Machine-learning estimates, not calculations

{"formula": "InGaZnO4", "sg": "P2/m", "case": "Ag on In's site next to As on O's site, an ordered alloy", "xc": "surrogate HSE06", "pair binding energy at total charge +1 [eV]": 3.12}
{"formula": "hexagonal GaN", "case": "first-neighbour pair formed by As at a site normally held by N and one Co atom in an interstitial position", "xc": "ML-estimated HSE06", "neutral binding energy [eV]": 0.22}
{"formula": "diamond cubic Si", "sg": "Fd-3m", "case": "complex of an extra, interstitial lithium atom and an extra, interstitial nitrogen atom", "xc": "estimated HSE06", "energy released by the reaction Li_i(+1) + N_i(-1) → Li_i–N_i(0) [eV]": 1.37}
{"formula": "anatase TiO2", "case": "substitutional Sn on the Ti site adjacent to the V_O defect", "xc": "surrogate HSE06", "binding energy (positive if they attract) (Sn_Ti(0) + v_O(+2) → Sn_Ti–v_O(+2)) [eV]": 0.06}
{"formula": "HfZrO4", "sg": "Pc", "case": "complex of Ba substituting for Zr and substitutional Ga on the O sublattice, an ordered alloy", "xc": "estimated HSE06", "binding energy evaluated at the host's own trapped hole's level [eV]": 1.12}
{"formula": "monoclinic HfO2", "case": "La atom occupying a Hf site paired with an O atom at an interstitial site", "xc": "ML-predicted HSE06", "complex binding energy with E_F at the conduction band's bottom [eV]": 0.17}
{"formula": "diamond-cubic Ge", "case": "single Zn atom replacing Ge and substitutional Te on the Ge site side by side", "xc": "ML-estimated HSE06", "complex binding energy, Te_Ge(+2) + Zn_Ge(-2) → Te_Ge–Zn_Ge(0) [eV]": 1.45}
{"formula": "rhombohedral LaAlO3", "sg": "R-3c", "case": "Ge-on-La substitution adjacent to an interstitial Be atom", "xc": "surrogate HSE06", "binding energy evaluated at mid-gap [eV]": 0.7}